Estimates, from a fitted model

Key facts about ZnSe0.73S0.27
• ML-estimated band gap: 2.81 eV